Machine-learning estimates, not calculations

Calculations on Cu3Al(021) [Pmmn] deposited on CuAu(110) [P4/mmm] with surrogate r2SCAN+rVV10 yield an interfacial work of separation of 2.9 J m⁻².
Calculations on K2S3(010) [Cmc21] deposited on TiS3(001) [P21/m] with surrogate r2SCAN+rVV10 yield an interfacial work of separation of 0.4 J m⁻².
Calculations on PtSb(10-10) [P63/mmc] deposited on TiAl3(001) [I4/mmm] with surrogate r2SCAN+rVV10 yield an interfacial work of separation of 2.3 J m⁻².
Calculations on Cmcm TiSi2(010) on R-3m CaGa2As2(10-14) with surrogate r2SCAN+rVV10 (remark: this method failed a lab check: work of separation) yield an interfacial work of separation of 1.7 J m⁻².
With surrogate r2SCAN+rVV10, we obtain for Ag2F(01-11) [P-3m1] deposited on Pb(111) [Fm-3m] an interfacial work of separation of 1.1 J m⁻².
Calculations on ZrRh3(100) [Pm-3m] deposited on ZrTe(10-10) [P-6m2] with surrogate r2SCAN+rVV10 yield an interfacial work of separation of 2.6 J m⁻².
Calculations on Bi2O3(010) [P21/c] deposited on RbAgO(110) [I4/mmm] with surrogate r2SCAN+rVV10 yield an interfacial work of separation of 0.5 J m⁻².
With surrogate r2SCAN+rVV10, we obtain for Cr(100) [Im-3m] deposited on CuAl2(110) [I4/mcm] an interfacial work of separation of 3.2 J m⁻².
With surrogate r2SCAN+rVV10, we obtain for P42/mnm TaO2(100) on P-3m1 BaMg2Bi2(0001) (remark: this method failed a lab check: work of separation) an interfacial work of separation of 0.8 J m⁻².
Calculations on Ca(111) [Fm-3m] deposited on NdNbO4(22-1) [C2/c] with surrogate r2SCAN+rVV10 (remark: this method failed a lab check: work of separation) yield an interfacial work of separation of 1.7 J m⁻².
Calculations on P42/mnm TaO2(110) on P63/mmc Mg(10-10) with surrogate r2SCAN+rVV10 yield an interfacial work of separation of 1.4 J m⁻².
With surrogate r2SCAN+rVV10, we obtain for Pnma NiGe(101) on Pm-3m MgAu(111) an interfacial work of separation of 2.1 J m⁻².
With surrogate r2SCAN+rVV10, we obtain for WO3(001) [P4/nmm] deposited on CaO(100) [Fm-3m] an interfacial work of separation of 0.4 J m⁻².
With surrogate r2SCAN+rVV10, we obtain for BN(0001) [P63/mmc] deposited on ZnS(111)B [F-43m] an interfacial work of separation of 0.4 J m⁻².
Calculations on NiSi(001) [Pnma] deposited on HfC(100) [Fm-3m] with surrogate r2SCAN+rVV10 yield an interfacial work of separation of 3.1 J m⁻².
With surrogate r2SCAN+rVV10, we obtain for IrGe4(10-11) [P3121] deposited on CsCl(110) [Pm-3m] (remark: this method failed a lab check: work of separation) an interfacial work of separation of 0.4 J m⁻².